Compound, Symmetry, Functional, Result
PbBi₂S₄, R-3m, ML-r2SCAN+rVV10 shifted to the HSE06 gap, "linear absorption coefficient (direct transitions, 589 nm) 7 per μm"
YPdSn, P-62m, ML-r2SCAN, upper limit of the phonon spectrum 196 cm^-1
V₁₂ReGe₃, Pmmm, ML-r2SCAN, elastic modulus 239 GPa
Ag₅SnP, P4/mmm, ML-r2SCAN, unscreened Drude plasma energy 5.3 eV